Estimated by a model fitted to DFT

When a Sr(001) coating on HfN(001) is calculated with estimated r²SCAN+rVV10 (remark: this method has passed no lab check, and failed one on pairs that react), the work of separation (WoS) is 1 J m⁻².